Rough figures, taken from calculations and perturbed at random.

The approximate DFT (r2SCAN) prediction for the segregation energy (from the interior of AlAs) of AlAs on GaAs(001) with Cl incorporated interstitially at the interface (2D concentration of 1.56×10¹⁴ atoms per cm²) is 0.02 eV.
The approximate DFT (r2SCAN) data give the segregation energy (from the interior of In0.25Ga0.75N) for Sc substituting for Ga or In at the In0.25Ga0.75N/GaN(0001) interface (2D concentration of 0.95×10¹⁴ atoms per cm²) (remark: a nearly equal site gives another shift) as about -0.05 eV.
Note that the approximate hybrid DFT (HSE06) segregation energy (from the interior of GaAs) for S substituting for As at the In0.25Ga0.75As/GaAs(001) heterointerface (2D concentration of 1.56×10¹⁴ atoms per cm²) is -0.18 eV.
The segregation energy (from the interior of Si) for Be in place of Si at the interface of GaP on Si(001) (1.69×10¹⁴ per cm²), according to approximate hybrid DFT (HSE06), is -1.21 eV.
As for Ga in place of Ge or Si at the interface of Si0.5Ge0.5 on Ge(001) (0.78×10¹⁴ per cm²) (remark: the alloy is an ordered stand-in), the segregation energy (from the interior of Ge) with approximate DFT (r2SCAN) comes out at 0.08 eV.
Result for a substitutional Mg impurity (Ge or Si site) at the Ge-on-Si(001) interface (2D concentration of 1.69×10¹⁴ atoms per cm²), approximate hybrid DFT (HSE06) level, segregation energy (from the interior of Ge): about 0.07 eV.
Result for N substituting for Ge or Si at the Si0.5Ge0.5/Si(001) heterointerface (2D concentration of 1.69×10¹⁴ atoms per cm²) (remark: another sort of site lies lower; the alloy is an ordered stand-in), approximate hybrid DFT (HSE06) level, segregation energy (from the interior of Si): -0.09 eV.
Question: For As in place of Si at the interface of GaP on Si(001) (1.69×10¹⁴ per cm²), what is the segregation energy (from the interior of Si) in approximate hybrid DFT (HSE06)? Answer: -0.06 eV.
For S substituting for As or P at the In0.5Al0.5As/InP(001) interface (2D concentration of 0.72×10¹⁴ atoms per cm²), we find the approximate DFT (r2SCAN) segregation energy (from the interior of In0.5Al0.5As) to be -0.14 eV.
Going by approximate hybrid DFT (HSE06), the segregation energy (from the interior of Si0.75Ge0.25) for Cu_i at the Si/Si0.75Ge0.25(001) heterointerface (2D concentration of 1.66×10¹⁴ atoms per cm²) (remark: the alloy is an ordered stand-in) should be -0.1 eV.
Modelling substitutional S on Ge or Si sites at the Si0.5Ge0.5/Ge(001) interface (2D concentration of 1.55×10¹⁴ atoms per cm²) (remark: the alloy is an ordered stand-in) with approximate DFT (r2SCAN), one finds that the segregation energy (from the interior of Si0.5Ge0.5) is about 0.05 eV.
In the approximate DFT (r2SCAN) description of F as an interstitial at the interface of Si0.75Ge0.25 on Si(110) (1.19×10¹⁴ per cm²) (remark: the alloy is an ordered stand-in), the segregation energy (from the interior of Si) is -0.06 eV.
System: Zn in place of Al or In at the interface of In0.5Al0.5As on InP(001) (0.72×10¹⁴ per cm²); functional: approximate DFT (r2SCAN); segregation energy (from the interior of In0.5Al0.5As): -0.05 eV.
The approximate DFT (r2SCAN) value of the segregation energy (from the interior of In0.5Al0.5As) for Zn substituting for Al or In at the In0.5Al0.5As/InP(001) interface (2D concentration of 0.72×10¹⁴ atoms per cm²) is 0.01 eV.
Next is In0.25Ga0.75N on GaN(0001) with H incorporated interstitially at the interface (2D concentration of 2.85×10¹⁴ atoms per cm²), where approximate hybrid DFT (HSE06) puts the segregation energy (from the interior of In0.25Ga0.75N) at -0.1 eV.
The table lists the approximate DFT (r2SCAN) segregation energy (from the interior of In0.5Al0.5P) for Sb substituting for P at the In0.5Al0.5P/In0.5Ga0.5P(001) heterointerface (2D concentration of 0.78×10¹⁴ atoms per cm²) as about -0.20 eV.
Estimated segregation energy (from the interior of Si0.25Ge0.75) for Cl_i at the Ge/Si0.25Ge0.75(001) heterointerface (2D concentration of 1.59×10¹⁴ atoms per cm²) (remark: another sort of site lies lower; the alloy is an ordered stand-in) (approximate DFT (r2SCAN)): 0.0 eV.
Property: segregation energy (from the interior of In0.5Ga0.5As); system: C in place of As at the interface of In0.5Al0.5As on In0.5Ga0.5As(001) (1.44×10¹⁴ per cm²); approximate DFT (r2SCAN) value: about -0.18 eV.
